Estimated by a model fitted to DFT

Task: estimate the ML-r2SCAN+rVV10 result for a cubic HfMo2(110)/hexagonal TiB2(10-11) junction.
Answer: work of separation W_sep 4.49 J/m^2

Q: What does ML-r2SCAN+rVV10 give for Fm-3m ScSe(100) on Im-3 IrP3(100) (remark: this method failed a lab check: work of separation)?
A: The work of separation W_sep is 2.33 J/m^2.

Task: estimate the ML-r2SCAN+rVV10 result for a cubic TiRu(100)/cubic LaRu2(110) junction.
Answer: work of separation W_sep 4.69 J/m^2

Task: estimate the ML-r2SCAN+rVV10 result for I4/mcm Zr2Si(101) on P4/nmm Ta2Se(001).
Answer: work of separation W_sep 1.3 J/m^2

Q: What does ML-r2SCAN+rVV10 give for a monoclinic CoGe(001)/cubic GaAs(100) junction (remark: this method failed a lab check: work of separation)?
A: The work of separation W_sep is 2.67 J/m^2.

Q: What does ML-r2SCAN+rVV10 give for a tetragonal NbRu(111)/hexagonal Zn(0001) junction?
A: The work of separation W_sep is 3.49 J/m^2.

Task: estimate the ML-r2SCAN+rVV10 result for P6/mmm VB2(10-11) on Fm-3m TiC(100).
Answer: work of separation W_sep 2.46 J/m^2

Task: estimate the ML-r2SCAN+rVV10 result for P63/mmc Ta2GaC(0001) on C2/m Zn2V2O7(110) (remark: this method failed a lab check: work of separation).
Answer: work of separation W_sep 3.03 J/m^2

Q: What does ML-r2SCAN+rVV10 give for Au(111)/MoO2(100) (remark: this method has passed no lab check, and failed one on pairs that react)?
A: The work of separation W_sep is 1.07 J/m^2.

Q: What does ML-r2SCAN+rVV10 give for a tetragonal CuAl2(101)/rhombohedral Ni3S2(21-31) junction?
A: The work of separation W_sep is 1.55 J/m^2.

Task: estimate the ML-r2SCAN+rVV10 result for Pm-3m Cu3Au(111) on Pm-3m TbZn(100).
Answer: work of separation W_sep 3.05 J/m^2

Q: What does ML-r2SCAN+rVV10 give for a hexagonal Ta2GaC(0001)/cubic LaNi2(110) junction?
A: The work of separation W_sep is 4.1 J/m^2.

Q: What does ML-r2SCAN+rVV10 give for Ce(001)/IrSi(011) (remark: this method has passed no lab check, and failed one on pairs that react)?
A: The work of separation W_sep is 3.73 J/m^2.

Q: What does ML-r2SCAN+rVV10 give for a hexagonal Tm(10-10)/tetragonal Mo2N(100) junction?
A: The work of separation W_sep is 3.37 J/m^2.

Task: estimate the ML-r2SCAN+rVV10 result for Fm-3m Pd(100) on P63/mmc Nb2GaC(10-10).
Answer: work of separation W_sep 3.31 J/m^2

Q: What does ML-r2SCAN+rVV10 give for Pd(001) on NaCl(110) (rock salt structure) (remark: this method failed a lab check: a work of adhesion's change between two substrates)?
A: The work of separation W_sep is 0.74 J/m^2.